Machine-learning estimates

ML-r2SCAN with HSE06 band edges predicts that La on Ba's site in Ba4Nb2TeO12 [R3m] (in the growth that favours it most) (remark: further charges may be stable) has an energy of formation for net charge +1 with the electron chemical potential at the VBM of -2.1 eV. ML-r2SCAN+rVV10 with HSE06 band edges gives a W_{Nb} center in Rb2AgNbS4 [Fddd] (growth conditions giving the lowest defect formation energy) (remark: further charges may be stable) an energy of formation for net charge +1 with the electron chemical potential at the VBM of -0.8 eV. ML-r2SCAN with HSE06 band edges predicts that a H_{i} center in Ba2LaTaO6 [P2_1/c] (growth conditions giving the lowest defect formation energy) (remark: further charges may be stable) has an energy of formation for net charge +1 with the electron chemical potential at the VBM of -1.8 eV. ML-r2SCAN with HSE06 band edges predicts that a Cl_{O} center in CdTe2O5 [Pbcn] (growth conditions giving the lowest defect formation energy) (remark: further charges may be stable) has an energy of formation for net charge +1 with the electron chemical potential at the VBM of -0.4 eV. ML-r2SCAN with HSE06 band edges gives a Cu_{Zn} center in ZnAlAsSe [R3m] (growth conditions giving the lowest defect formation energy) (remark: further charges may be stable) an energy of formation for net charge +1 with the electron chemical potential at the VBM of 0.9 eV. ML-r2SCAN with HSE06 band edges predicts that Br on F's site in AgAuF4 [I4/mcm] (in the growth that favours it most) (remark: further charges may be stable) has an energy of formation for net charge +1 with the electron chemical potential at the VBM of 0.9 eV. ML-r2SCAN with HSE06 band edges gives a H_{i} center in BaGeN2 [P4/nmm] (growth conditions giving the lowest defect formation energy) (remark: further charges may be stable) an energy of formation for net charge +1 with the electron chemical potential at the VBM of -0.6 eV. ML-r2SCAN with HSE06 band edges predicts that an O_{i} center in K7Li2Nd7Cd3O18 [C2/m] (growth conditions giving the lowest defect formation energy) (remark: further charges may be stable) has an energy of formation for net charge +1 with the electron chemical potential at the VBM of 0.9 eV. ML-r2SCAN with HSE06 band edges predicts that a H_{i} center in Sr3Al3Ge2SbO14 [P321] (growth conditions giving the lowest defect formation energy) (remark: further charges may be stable) has an energy of formation for net charge +1 with the electron chemical potential at the VBM of -2.2 eV. ML-r2SCAN+rVV10 with HSE06 band edges predicts that a Sb_{K} center in K2Mg2SbP [P4mm] (growth conditions giving the lowest defect formation energy) (remark: further charges may be stable) has an energy of formation for net charge +1 with the electron chemical potential at the VBM of 1.2 eV. ML-r2SCAN with HSE06 band edges gives a P_{In} center in GaInP2 [I-42d] (growth conditions giving the lowest defect formation energy) (remark: further charges may be stable) an energy of formation for net charge +1 with the electron chemical potential at the VBM of 0.9 eV. ML-r2SCAN with HSE06 band edges predicts that a Nb_{Zr} center in La2Zr2O7 [C2/m] (growth conditions giving the lowest defect formation energy) (remark: further charges may be stable) has an energy of formation for net charge +1 with the electron chemical potential at the VBM of -3.2 eV.